These calculated values have been blurred a little, so none is exact.

Next is Hf at the Si position adjacent to N at the O position in α-quartz O<sub>2</sub>Si, where approximate HSE06 hybrid DFT puts the binding energy (positive if they attract) (between neutral defects) at about -0.12 eV.
The value we adopt for the approximate HSE06 hybrid DFT binding energy (positive if they attract) (between neutral defects) of Be on B's site next to interstitial H in h-BN (P63/mmc) is 4.78 eV.
Estimated binding energy (positive if they attract) (between neutral defects) for Hf at the Y position adjacent to Si at the Y position in C-type O<sub>3</sub>Y<sub>2</sub> (approximate HSE06 hybrid DFT): 1.37 eV.
The approximate HSE06 hybrid DFT value of the binding energy (positive if they attract) (between neutral defects) for F at the O position adjacent to Hf at the La position in hexagonal La<sub>2</sub>O<sub>3</sub> (P-3m1) (remark: a level of F_O(0) may be missing; a level of Hf_La(0) may be missing) is about 0.41 eV.
The short answer is that the approximate HSE06 hybrid DFT binding energy (positive if they attract) (between neutral defects) for In at the Ga position adjacent to interstitial H in monoclinic Ga<sub>2</sub>O<sub>3</sub> is -0.1 eV.
The approximate HSE06 hybrid DFT number for the binding energy (positive if they attract) (between neutral defects) of C at the O position adjacent to Ca at the Zr position in monoclinic O<sub>2</sub>Zr (remark: the host may rearrange around Ca_Zr(0)) is 5.08 eV.
Q: What is the approximate HSE06 hybrid DFT binding energy (positive if they attract) (between neutral defects) for B at the C position adjacent to P at the Si position in 3C-CSi (F-43m)? A: 2.83 eV.
In approximate HSE06 hybrid DFT, the binding energy (positive if they attract) (between neutral defects) associated with Ba on Hf's site next to Si on Hf's site in monoclinic HfO2 (P21/c) (remark: the host may rearrange around Ba_Hf–Si_Hf(0); the host may rearrange around Ba_Hf(0)) is about 1.87 eV.
The predicted binding energy (positive if they attract) (between neutral defects) for As at the Si position adjacent to a Si vacancy in zinc-blende GeSi (F-43m, ordered alloy) (remark: As_Si–v_Si(0) can rearrange into a lower defect), using approximate HSE06 hybrid DFT, is about 0.53 eV.
